A fitted model's guesses for possibly hypothetical materials (not calculations)

ML-DFT (r2SCAN) run on YTh3MgGe9B4 (space group Pmm2) finished: plasma frequency = 3.9 eV
ML-DFT (r2SCAN) run on Ca3Pd2In3Ge (space group P-62m) finished: plasma frequency = 3.8 eV
ML-DFT (r2SCAN) run on ordered Hf0.5Zr0.5Al (space group Pmmn) finished: plasma frequency = 3.8 eV
ML-DFT (r2SCAN) run on TiNbB2 (space group Amm2) finished: plasma frequency = 4.9 eV
ML-DFT (r2SCAN) run on YRhAl2 (space group P4/mmm) finished: plasma frequency = 4.7 eV
ML-DFT (r2SCAN) run on MgTi5Nb6 (space group P21/c) finished: plasma frequency = 2.6 eV
ML-DFT (r2SCAN) run on intermetallic Ni2AuNb3 (space group P4/mmm) finished: plasma frequency = 5.5 eV
ML-DFT (r2SCAN) run on Sr2MgAg3 (space group Fmmm) finished: plasma frequency = 4.9 eV
ML-DFT (r2SCAN) run on Sr2Mg3Al2Zn6Ag (space group R3m) finished: plasma frequency = 4.4 eV
ML-DFT (r2SCAN) run on intermetallic Hf2NiGa3 (space group Cm) finished: plasma frequency = 3.6 eV
ML-DFT (r2SCAN) run on intermetallic Ni6ZnAl5 (space group Cmmm) finished: plasma frequency = 6.6 eV
ML-DFT (r2SCAN) run on ZrSiP (space group P4/nmm) finished: plasma frequency = 5.0 eV
ML-DFT (r2SCAN) run on intermetallic V2NiPd (space group P4/mmm) finished: plasma frequency = 4.8 eV
ML-DFT (r2SCAN) run on intermetallic La6NiIn2 (space group P-1) finished: plasma frequency = 1.8 eV
ML-DFT (r2SCAN) run on ScLiHf (space group P4/nmm) finished: plasma frequency = 2.6 eV
ML-DFT (r2SCAN) run on Sb3Te2S (space group P-3m1) finished: plasma frequency = 0.3 eV